These calculated values have been blurred a little, so none is exact

Compound, Symmetry, System, Method, Remark, Result
sapphire (Al2O3), -, vacancy on the oxygen site beside substitutional germanium on the aluminum sublattice, approximate HSE06, Ge_Al–v_O can rearrange into a lower defect, binding energy of the pair in charge state +1 1.42 eV
diamond cubic Si, Fd-3m, C_Si-N_i complex, approximate HSE06, -, Fermi-level-dependent binding energy at mid-gap 0.64 eV
monoclinic HfO2, -, Nb replacing a Hf atom paired with an O_i interstitial, approximate HSE06, -, "complex binding energy, Nb_Hf(0) + O_i(-2) → Nb_Hf–O_i(-2) 0.36 eV"